# Values estimated by a neural network for real and hypothetical materials (not calculations)

Crystal, Space group, Functional, ωp [eV]
As3IrNi4, "Imm2, No. 44", ML-r²SCAN, 3.6